Estimated by a model fitted to DFT

| Crystal | Method | Work of interfacial separation [J m⁻²] |
|---|---|---|
| cubic NaCl (100)/tetragonal Cu2HgSiTe4 (103) | ML-r2SCAN+rVV10 | 0.25 |
| C49 HfGe2 (010)/CrB-type TaB (010) | ML-r2SCAN+rVV10 | 4.17 |